# Learned estimates of DFT results

[ML-r2SCAN+rVV10 with HSE06 band edges] Cu2HgSiTe2Se2 in C2, H interstitial (H_i), under the most favorable growth conditions for the defect (remark: further charges may be stable): defect formation energy E^f for a mid-gap Fermi level = 1.63 eV
[ML-r2SCAN with hybrid band edges] Si0.7Zn0.3O1.7 on SiGe (remark: a learned potential made the glass; this method failed a lab check): electron barrier from SiGe into Si0.7Zn0.3O1.7 = 2.21 eV
[ML-hybrid DFT (HSE06)] InO(NO3) in Pmmn: predicted bandgap energy = 4.23 eV
[ML-DFT (r2SCAN)] Ta with Te in solid solution (450 K): Gibbs energy of GB segregation = -0.97 eV
[ML-DFT (r2SCAN)] Fe13Pb2 in R-3m (remark: without LO-TO splitting): highest phonon wavenumber at q = 0 (without LO–TO splitting) = 306 cm^-1
[ML-hybrid DFT (HSE06)] HgCd2O3 in R-3m, F dopant on an O site (FO) (remark: further charges may be stable): (+/0) defect level above the top of the valence band = 1.31 eV
[ML-r2SCAN+rVV10] single-layer BiOCl on a graphite electrode: unrelaxed work of adhesion = 0.25 J/m²
[ML-DFT (r2SCAN)] CMg in P4/mmm, (001) facet: work function = 3.27 eV
[ML-r2SCAN with HSE06 band edges] DyPtSb in F-43m, interstitial H, in the growth that favours it most (remark: further charges may be stable): defect formation energy E^f for a mid-gap Fermi level = 1.63 eV
[ML-DFT (r2SCAN)] OsP4 in P-1, (22-1) facet, from the bulk band edges: IP = 5.40 eV
[ML-DFT (r2SCAN)] Ti4Sc3 in Pnma, (103) facet: work function = 3.40 eV
[ML-r2SCAN+U] Ba2FeO3Br in P4/nmm, 300 K: κL (isotopically pure) = 3.4 W/mK